Estimated by a model fitted to DFT

When Fm-3m Rh(111) on I-42d CdSiAs2(110) is calculated with ML-r2SCAN+rVV10 (remark: this method failed a lab check: work of separation), the work per unit area to separate the interface into two free surfaces is 2.83 J m⁻².
We ran ML-r2SCAN+rVV10 on ScAl3 (100) covered by Mo2N (100) and found that its work per unit area to separate the interface into two free surfaces is 3.82 J m⁻².
When R-3m Sb(0001) on Fm-3m AgCl(100) is calculated with ML-r2SCAN+rVV10 (remark: this method failed a lab check: work of separation), the work per unit area to separate the interface into two free surfaces is 0.56 J m⁻².
When R-3m Pt2Te3(0001) on I4/mcm TlInTe2(211) is calculated with ML-r2SCAN+rVV10 (remark: this method failed a lab check: work of separation), the work per unit area to separate the interface into two free surfaces is 0.32 J m⁻².
When TiGa3 (112) covered by NdGa2 (10-12) is calculated with ML-r2SCAN+rVV10, the work per unit area to separate the interface into two free surfaces is 2.17 J m⁻².
We ran ML-r2SCAN+rVV10 on t-HfO2 (001) covered by β-Co (110) (remark: this method failed a lab check: work of separation) and found that its work per unit area to separate the interface into two free surfaces is 1.59 J m⁻².
We ran ML-r2SCAN+rVV10 on TiO2 (100) [P42/mnm] covered by CsN3 (110) and found that its work per unit area to separate the interface into two free surfaces is 0.14 J m⁻².
We ran ML-r2SCAN+rVV10 on GaP (110) covered by Sr2NI (11-20) and found that its work per unit area to separate the interface into two free surfaces is 0.63 J m⁻².
We ran ML-r2SCAN+rVV10 on Y2BiO2 (101) covered by TaRu (101) and found that its work per unit area to separate the interface into two free surfaces is 2.26 J m⁻².
We ran ML-r2SCAN+rVV10 on body-centered cubic W (110) covered by TaGe2 (10-10) and found that its work per unit area to separate the interface into two free surfaces is 4.09 J m⁻².
We ran ML-r2SCAN+rVV10 on BaSiF6 (11-20) covered by Pt2Si (100) (remark: this method failed a lab check: work of separation) and found that its work per unit area to separate the interface into two free surfaces is 0.3 J m⁻².
When Dy (0001) covered by Zr2Ni (101) is calculated with ML-r2SCAN+rVV10, the work per unit area to separate the interface into two free surfaces is 2.79 J m⁻².